# Output of a DFT surrogate for known or invented materials (not first-principles results)

ML-r2SCAN predicts that SrCuPuSe3 (strontium copper plutonium selenide) (Cmcm) has an electron band mass of 5.5 mₑ.
ML-r2SCAN with HSE06 band edges gives the VIr3/diamond(111) interface (remark: this method failed a lab check) a φBn of 4.28 eV.